Cs2LiVGe4Se14 (space group #70) / ML-r²SCAN+rVV10 shifted to the HSE06 gap / long-wavelength limit of the optical refractive index n_∞: 2.46
CaCdCo2MoCl12F4 (space group #2) / ML-r²SCAN+rVV10 shifted to the HSE06 gap / long-wavelength limit of the optical refractive index n_∞: 2.03
La2MgWO6 (space group #12) / ML-r²SCAN+U shifted to the HSE06 gap / long-wavelength limit of the optical refractive index n_∞: 2.22
C12H16O3S (space group #4) / ML-r²SCAN+rVV10 shifted to the HSE06 gap / long-wavelength limit of the optical refractive index n_∞: 1.70